| Formula | Symmetry | Functional | Remark | Minimum phonon thermal conductivity [W/(m K)] |
|---|---|---|---|---|
| ordered SnS0.75Se0.25 | Cmmm, No. 65 | ML-r2SCAN+rVV10 | probably metallic, and in good metals electrons carry most of the heat | 0.59 |
| Zr6RhAu | I4/mmm, No. 139 | ML-r²SCAN | probably metallic, and in good metals electrons carry most of the heat | 0.70 |
| Sr3Hf3Mn9Ge3N19 | P-1 | ML-r²SCAN | - | 1.2 |
| Sc2SnPt3 | Immm, No. 71 | ML-r²SCAN | probably metallic, and in good metals electrons carry most of the heat | 0.66 |
| MgH2P4O12 | P21/c, No. 14 | ML-r²SCAN | - | 1.3 |
| MoPd4Au | Pmmm, No. 47 | ML-r²SCAN | probably metallic, and in good metals electrons carry most of the heat | 0.9 |
| Nb5In4P4 | I4/m | ML-r²SCAN | probably metallic, and in good metals electrons carry most of the heat | 0.8 |
| Eu5Ge3 | I4/mcm, No. 140 | ML-r²SCAN | probably metallic, and in good metals electrons carry most of the heat | 0.40 |